Estimates, from a fitted model

For each compound: ML-estimated volume per atom [Å³]; ML-estimated bulk modulus [gigapascals]; ML-estimated Debye θ [K]; ML-estimated enthalpy of formation [eV/atom]; ML-estimated shear modulus [GPa]
Mn4Pt6Y: 16.02 170 280 -0.63 71
TbCoSF: 15.22 110 342 -2.3 56
Rh2C6H2ClF: 13.97 24 245 -0.14 11.4
HO10P3RbV: 13.25 41 398 -2.4 28.4
B4HoOs: 10.21 250 561 -0.61 163
Nb3Rh5Si1.25Sb0.75 (#127): 14.93 230 322 -0.65 81
I3Ni4P2 (#61): 20.8 36 196 -0.37 20.3
GdI3Rb: 41.9 15 111 -1.6 6.9
Ba2CrO6Te: 13.66 130 419 -2.4 72
LuTl2.94Pt0.06: 25.1 56 130 -0.26 16.7
Bi2LiO9Sr3 (#194): 13.89 100 337 -2.1 43.6
InLiO6Te2 (#61): 14.31 48 287 -1.5 26.4
Sr5Si0.8Al8.2: 25.7 47 342 -0.31 31.4
AgH10IN2S2Zr4: 13.78 39 291 -0.78 23.2
BaNi4Si2 (#140): 15.60 100 310 -0.52 42.9
F2Ni2O3Te: 12.16 78 373 -1.6 41.1